At the ML-r²SCAN with HSE06's shift level, amorphous K0.36B0.34Si0.19Al0.11Ox (remark: a learned potential made the glass; this method failed a lab check) shows a predicted E_Tauc of 6.22 eV.
At the ML model of the study of adsorption in HSE06 (starting from r²SCAN's structures) level, a (212)-oriented ZnV2Si3 surface in No. 123 shows a CO adsorption energy (HSE06) of -1.58 eV.
At the ML model of a dielectric-dependent hybrid with spin–orbit coupling level, the SrSn0.25Ti0.75O3–NaNbO3 heterointerface on SrTiO3(001) (remark: this method failed a lab check) shows a conduction-band offset (NaNbO3 minus SrSn0.25Ti0.75O3) of -0.43 eV.
According to ML-HSE06 with spin–orbit coupling, the CdMgS (31.25% Cd)–Ge heterointerface on InP(001) (remark: this method failed a lab check) has a valence-band offset (Cd0.3125Mg0.6875S minus Ge) of -2.33 eV.